(0001)-oriented LuAu<sub>2</sub>Sb surface [P6<sub>3</sub>/mmc] by ML-r²SCAN -> energy of adsorption of H<sub>2</sub>O (r²SCAN meta-GGA) -0.88 eV
amorphous Dy<sub>2</sub>Si<sub>2</sub>O<sub>7</sub> in contact with GaN by ML-r2SCAN with hybrid band edges (remark: a learned potential made the glass; this method failed a lab check; 4f levels left out) -> conduction-edge offset (insulator relative to the semiconductor) 2.78 eV
amorphous La46Ge20Ta19Ti15 oxide by ML-r2SCAN with HSE06's shift (remark: a learned potential made the glass; this method failed a lab check) -> estimated optical band gap (Tauc) 4.77 eV
(01-11)-oriented LaMgTi<sub>4</sub>Ga<sub>2</sub> surface [P3] by ML-r²SCAN -> surface energy per unit area 1.35 J/m²
NaSnF<sub>5</sub> [Immm] by ML-r²SCAN -> m<sub>e</sub>* 0.72 m₀
(0001)-oriented Ti<sub>2</sub>Ni<sub>7</sub> surface [P-31m] by ML-RPBE -> RPBE E<sub>ad</sub>(CO) -1.58 eV
HfMn on amorphous Al2O3 by ML-r²SCAN (remark: a learned potential made the glass) -> unrelaxed work of separation 3.33 J/m²
zinc metasilicate [C2/c], N<sub>O</sub> defect by ML-r2SCAN with HSE06 band edges (remark: further charges may be stable) -> ε(+1/0) − E<sub>v</sub> 0.99 eV
LaTi<sub>26</sub>Tc<sub>27</sub> [R3m] by ML-r²SCAN -> estimated electronic band gap 0.00 eV
silicon nitride [Fd-3m], Al<sub>Si</sub> defect by ML-HSE06 (remark: further charges may be stable) -> ε(0/-1) − E<sub>v</sub> 0.24 eV
a-Se<sub>48</sub>Ge<sub>26</sub>S<sub>26</sub> by ML-r2SCAN+rVV10 (remark: a learned potential made the glass) -> energy of formation -0.17 eV per atom
a-S<sub>62</sub>Ga<sub>17</sub>Sb<sub>13</sub>As<sub>8</sub> by ML-r2SCAN+D3 (remark: a learned potential made the glass) -> ΔE<sub>f</sub> -0.37 eV per atom